Be2SO (No. 156), (S_Be + Be_S) defect complex, charge: 0 by ML-r2SCAN+rVV10 => formation energy of a close antisite pair 8.89 eV
Sr4LaYGa2Se10 (No. 2), (Sr_Y + Y_Sr) defect complex, charge: 0 by ML-r2SCAN+rVV10 => formation energy of a close antisite pair 0.92 eV
La(SeO4)Cl (No. 12), (Cl_La + La_Cl) defect complex, charge: 0 by ML-r2SCAN => formation energy of a close antisite pair 6.34 eV
VO(PO4) (Pnma), P and V on each other's sites, charge: 0 by ML-r2SCAN => formation energy of a close antisite pair 2.03 eV
Mn2NiFe (Imm2), Ni and Mn on each other's sites, charge: 0 by ML-r2SCAN => formation energy of a close antisite pair -0.04 eV
Sc3Ge (No. 194), (Sc_Ge + Ge_Sc) defect complex, charge: 0 by ML-r2SCAN => formation energy of a close antisite pair 2.61 eV
Ir3Si (Pnma), Ir and Si on each other's sites, charge: 0 by ML-r2SCAN => formation energy of a close antisite pair 1.86 eV
InP (No. 216), (In_P + P_In) defect complex, charge: 0 by ML-r2SCAN => formation energy of a close antisite pair 3.70 eV